Properties predicted by machine learning for known or invented materials (not first-principles results).

formula	theory	remark	electron barrier height [eV]
VPt3 on c-BN(110)	ML-r2SCAN with HSE06 band edges	this method failed a lab check	3.25
Ti3Pt on InP(001)	ML-r2SCAN with HSE06 band edges	this method failed a lab check	0.34
ZrNi on AlGaAs2(001)	ML-r2SCAN with HSE06 band edges	this method failed a lab check	0.75
ZrB12/Si(111) contact	ML-r2SCAN with HSE06 band edges	this method failed a lab check	0.41
HfMo2/SiGe(110) contact	ML-r2SCAN with HSE06 band edges	this method failed a lab check	0.54
Ta3Sb/ZnO(10-10) contact	ML-r2SCAN with HSE06 band edges	this method failed a lab check	-0.15
ZrOs/6H-SiC(000-1) contact	ML-r2SCAN with HSE06 band edges	this method failed a lab check	1.63
ZrOs/Si(100) contact, with interfacial Cl	ML-r2SCAN with HSE06 band edges	this method failed a lab check	0.28
Ti3SiC2/β-Ga2O3(010) contact	ML-r2SCAN with HSE06 band edges	this method failed a lab check	0.11
PdGa/AlGaN2(10-10) contact	ML-r2SCAN with HSE06 band edges	this method failed a lab check	2.09
PtGe on Ge(001)	ML-r2SCAN with HSE06 band edges	this method failed a lab check	0.71
Be5Au/diamond(100) contact	ML-r2SCAN with HSE06 band edges	this method failed a lab check	4.46